At the ML-r2SCAN level, a neutral missing carbon atom (v(C)) in SrNiC in C2/m, no. 12 (C-rich limit) shows an E_form of 1.92 eV.

According to ML-GW (G₀W₀@r2SCAN), P2N6H10S in P21/c, no. 14 has a predicted Eg of 6.99 eV.

At the ML-r2SCAN level, Ca3(AlO3)2 in R-3c, no. 167 (T = 300 K) shows an isotope-pure lattice thermal conductivity (LTC) of 2.48 W/m·K.

According to ML-r2SCAN, PrY2Fe9Rh12 in R-3 (remark: 4f levels left out) has a predicted Eg of 0.00 eV.

According to ML-r2SCAN+rVV10, KRb2Bi2Cl9 in P-3m1, no. 164 has an electron effective mass of 0.63 m₀.

According to ML-r2SCAN+rVV10, Rb4Sc2S5 in P63cm has a predicted Eg of 2.50 eV.

At the ML-r2SCAN+rVV10 level, Pt(001)/orthorhombic perovskite-type LaInO3(100) (remark: this method failed a lab check) shows an interfacial cleavage energy of 1.88 J/m².

According to ML-r2SCAN, Sr2TaFe2SbO10 in P2/m, no. 10 has a static εr of 20.1.

At the ML-r2SCAN level, ordered AgTe0.5Se1.5 in Cc, no. 9 shows an ion-clamped dielectric constant (r²SCAN) of 11.3.

According to ML-HSE06, Sr3Y3Fe10P8 in P4/mmm, no. 123 has a predicted Eg of 0.00 eV.

According to ML-HSE06, the (0 1 0) facet of AlSi3BiO9 in P-1, no. 2 (from the bulk band edges) has an ionisation energy of 8.17 eV.

According to ML-r2SCAN+rVV10, C30H28Cl2N4O2Ir in P-1, no. 2 has an electron effective mass of 11.5 m₀.

According to ML-r2SCAN, amorphous Ga95Al5 oxide (remark: a learned potential made the glass) has a predicted electronic band gap taking tail states into account of 3.14 eV.

At the ML-r2SCAN+rVV10 with HSE06 band edges level, a cubic HfO2(110)/K2PtCl4(001) junction shows a band offset VBM(HfO2) − VBM(K2PtCl4) of -0.11 eV.

At the ML-r2SCAN+rVV10 level, monolayer GaS in contact with CoSi2(111) shows an unrelaxed work of adhesion of 0.30 J/m².

At the ML-r2SCAN level, Gd3CdHg15Ge2Pt7 in I4/mmm, no. 139 shows a predicted Eg of 0.00 eV.